# Learned estimates of DFT results for materials that may not exist (not calculations)

With ML-r²SCAN+U, we obtain for the (110) surface of Mg19CoO20 in P4/mmm (from the bulk band edges) an ionisation energy of 4.75 eV. Calculations on the (010) surface of Y3InSe6 in Cmc21 (from the bulk band edges) with ML-HSE06 yield an ionisation energy of 6.90 eV.